{"formula": "monoclinic Fe1 Si2 Ti1", "sg": "P2_1", "case": "(100) facet", "xc": "ML-r2SCAN meta-GGA", "surface formation energy [J m-2]": 2.00}
{"formula": "SrZnSe2", "sg": "Pmn21", "case": "(111) surface", "xc": "ML-r²SCAN+rVV10", "surface formation energy [J m-2]": 0.58}
{"formula": "tetragonal Ce1 Fe2 Li1 Mn2", "sg": "P4/mmm", "case": "(201) facet", "xc": "ML-r2SCAN meta-GGA", "surface formation energy [J m-2]": 1.27}
{"formula": "orthorhombic Nd1 O3 Sb1", "sg": "Pnma", "case": "(011) facet", "xc": "ML-r²SCAN+U+rVV10", "surface formation energy [J m-2]": 0.59}
{"formula": "monoclinic As4 Rh4 Ti3", "sg": "Pm", "case": "(210) facet", "xc": "ML-r2SCAN meta-GGA", "surface formation energy [J m-2]": 1.32}
{"formula": "trigonal Ga2 Nb8 Se7", "sg": "P-3m1", "case": "(01-13) facet", "xc": "ML-r2SCAN meta-GGA", "surface formation energy [J m-2]": 0.23}
{"formula": "tetragonal Co1 Ru2 W1", "sg": "P4/mmm", "case": "(103) facet", "xc": "ML-r2SCAN meta-GGA", "surface formation energy [J m-2]": 2.93}
{"formula": "K2CdZrO4", "sg": "P2/m", "case": "(102) surface", "xc": "ML-r²SCAN+rVV10", "surface formation energy [J m-2]": 0.75}
{"formula": "monoclinic Au2 Sr1 Zn3", "sg": "C2/m", "case": "(010) facet", "xc": "ML-r2SCAN meta-GGA", "surface formation energy [J m-2]": 0.86}
{"formula": "rhombohedral B1 Fe1 Ga1", "sg": "R-3m", "case": "(21-37) facet", "xc": "ML-r2SCAN meta-GGA", "surface formation energy [J m-2]": 1.54}
{"formula": "hexagonal As2 Hf6 Rh1", "sg": "P-62m", "case": "(21-30) facet", "xc": "ML-r2SCAN meta-GGA", "surface formation energy [J m-2]": 1.91}
{"formula": "orthorhombic Dy4 S1 Sb3", "sg": "Cmmm", "case": "(010) facet", "xc": "ML-r²SCAN+rVV10", "surface formation energy [J m-2]": 0.74}